Estimates, from a fitted model

# ML-estimated forbidden gap [electron-volts]; ML-estimated bulk modulus [GPa]; ML-estimated heat conductivity [W/(m K)]
NBPdO4 2.05, 38, 5.7
EuZn0.6Be1.4P2 1.06, 69, 5.2
Fe1.94Cr0.06O3 2.14, 210, 9
Ba0.5K0.5O2 3.32, 39, 1.5
GaSrNaCl6 5.73, 22, 1.0
GdSI 3.56, 27, 1.3
NbH6TeC2Cl5 2.00, 11, 1.2
CsEuSe2 (R-3m) 1.58, 34, 1.3